Surrogate-model predictions

- w-AlN, complex of a P-on-Al substitution and interstitial Na: ML-predicted hybrid DFT (HSE06) Eb (positive if bound) for (P(Al)-Naᵢ)[−2] from P(Al)[−2] + Naᵢ[+1] + e⁻ 2.25 eV
- cassiterite (O₂Sn), complex of a C-on-Sn substitution and a P-on-O substitution: surrogate hybrid DFT (HSE06) Eb (positive if bound) for neutral defects 2.28 eV
- GaInO₄Zn [P2/m], complex of a Ge-on-Zn substitution and an Y-on-In substitution, atomically ordered alloy: surrogate hybrid DFT (HSE06) Eb (positive if bound) for EF at the CBM 0.05 eV
- β-N₄Si₃ [P6₃/m], complex of a Sn-on-Si substitution and interstitial C: surrogate hybrid DFT (HSE06) Eb (positive if bound) for (Sn(Si)-Cᵢ)[−2] from Sn(Si)[0] + Cᵢ[−2] 0.82 eV
- alpha-quartz O₂Si [P3₂21], complex of a C-on-O substitution and a K-on-Si substitution: ML-estimated hybrid DFT (HSE06) Eb (positive if bound) for neutral defects 6.53 eV
- monoclinic Ga₂O₃, complex of a N-on-O substitution and a Nb-on-Ga substitution: ML-hybrid DFT (HSE06) Eb (positive if bound) for neutral defects 1.77 eV
- hexagonal GaN, complex of the N vacancy and interstitial Be: surrogate hybrid DFT (HSE06) Eb (positive if bound) for (V(N)-Beᵢ)[+3] from V(N)[+1] + Beᵢ[+2] -0.49 eV
- alpha-Al₂O₃ [R3̄c], complex of an Ag-on-Al substitution and a La-on-Al substitution: ML-estimated hybrid DFT (HSE06) Eb (positive if bound) for (Ag(Al)-La(Al))[−2] from Ag(Al)[−2] + La(Al)[0] 0.29 eV